Estimates, from a fitted model

# ML-estimated Poisson's ratio; ML-estimated modulus of rigidity [GPa]; ML-estimated Debye temperature θ_D [K]
TiNbP | 0.25 111 500
GaO(SiN)$_{4}$ | 0.24 84 700
AlC$_{3}$O$_{3}$ | 0.31 25.2 470
Ti$_{2.7}$Al$_{1.1}$Ni$_{0.3}$C$_{1.8}$ | 0.20 119 690
Be$_{3}$PdS$_{4}$ | 0.28 48.1 480
K$_{2}$Mn$_{3}$Hg$_{2}$S$_{6}$ | 0.30 14.6 190